# ML estimates for materials that may not exist

Within ML-DFT (r2SCAN), amorphous Si64Y29Mg7 oxide (remark: a learned potential made the glass) is found to have an estimated band gap including tail states of 4.68 eV.